Predictions of a model fitted to DFT for materials that may not exist (not calculations):

| formula | theory | remark | threshold shift [V] |
|---|---|---|---|
| a-SiO₂/a-HfO₂ (oxide layer: 50% Ga + 50% Tl) | ML-r2SCAN | a learned potential made the glass; this method failed a lab check; the HfO2 is largely crystalline | -0.747 |
| a-SiO₂/a-HfO₂ (oxide layer: 75% Ca + 25% Ba) | ML-r2SCAN | a learned potential made the glass; this method failed a lab check; the HfO2 is largely crystalline | -1.045 |
| a-SiO₂/a-HfO₂ (oxide layer: 50% Li + 50% Mg) | ML-r2SCAN | a learned potential made the glass; this method failed a lab check; the HfO2 is largely crystalline | -0.658 |
| a-SiO₂/a-HfO₂ (oxide layer: 75% Al + 25% Y) | ML-r2SCAN | a learned potential made the glass; this method failed a lab check; the HfO2 is largely crystalline | -0.021 |
| a-SiO₂/a-HfO₂ (oxide layer: 50% Nb + 50% Ti) | ML-r2SCAN | a learned potential made the glass; this method failed a lab check; the HfO2 is largely crystalline | -0.164 |
| a-SiO₂/a-HfO₂ (oxide layer: 75% Bi + 25% Be) | ML-r2SCAN | a learned potential made the glass; this method failed a lab check; the HfO2 is largely crystalline | -0.615 |
| a-SiO₂/a-HfO₂ (oxide layer: 75% Gd + 25% Nb) | ML-r2SCAN | a learned potential made the glass; this method failed a lab check; the HfO2 is largely crystalline | -0.305 |
| a-SiO₂/a-HfO₂ (oxide layer: 75% Sn + 25% V) | ML-r2SCAN | a learned potential made the glass; this method failed a lab check; the HfO2 is largely crystalline | -0.080 |